orthorhombic TiAg4O4(110) (Cmcm); ML-r2SCAN; IP 5.64 eV
β-LuInO3/β-Al1.25Ga0.75O3 on β-Al1.5In0.5O3(001); an ML model of a dielectric-dependent hybrid + spin-orbit coupling (remark: this method failed a lab check); valence band offset Ev(β-LuInO3) − Ev(β-Al1.25Ga0.75O3) 0.86 eV
tetragonal Al2Ni3Hf (P4/mmm); ML-r2SCAN; predicted E_gap 0.00 eV
ScSb(BO3)2 (R-3); ML-r2SCAN; hole effective mass 2.26 m₀
single-layer GeSe contacted by Pd (100); ML-r2SCAN+rVV10 with HSE06 band edges (remark: this method failed a lab check); n-type Schottky barrier height 0.84 eV
largely disordered Ni3Hf/a-Al2O3 stack, with 7 interfacial O atoms per nm²; ML-r2SCAN (remark: a learned potential made the glass); unrelaxed work of adhesion 3.13 J/m²
P4/mmm TaRu (111) on top of P6_3mc ZnO (11-20); ML-r2SCAN+rVV10 (remark: this method failed a lab check); work per unit area to separate the interface into two free surfaces 3.01 J/m²
Fe3B7O13F boracite; ML-r2SCAN+U and HSE06; total (electronic + ionic) dielectric constant 7.0
monoclinic Ti5V4SiS18 (C2); ML-r2SCAN, with HSE06's ε∞; total (electronic + ionic) dielectric constant 21.2
Sr2GeTe2S2 (P21/m); ML-r2SCAN+rVV10; predicted E_gap 0.68 eV
triclinic C10H18O10Sr (P-1), Cl incorporated on the O sublattice (Cl_O); ML-HSE06 (remark: further charges may be stable); (0/-1) CTL above the VBM 4.41 eV
CsNdSeBr2 (Pnma); ML-r2SCAN+rVV10; average electron effective mass 0.92 m₀
Cu (111) on Ga2O3 (100) (β-gallia structure); ML-r2SCAN+rVV10 (remark: this method failed a lab check); reversible work per unit area to separate the interface into two free surfaces 0.79 J/m²
rhombohedral TiPtO3 (R-3), Pt–Ti antisite pair, charge: 0; ML-r2SCAN+U; formation energy of a close antisite pair 1.93 eV
Ir (001) on SnO (001) (litharge type); ML-r2SCAN+rVV10 (remark: this method failed a lab check); reversible work per unit area to separate the interface into two free surfaces 2.65 J/m²
amorphous Mg36Se24Te40; ML-r2SCAN+rVV10 (remark: a learned potential made the glass); mass density ρm 4.52 g cm⁻³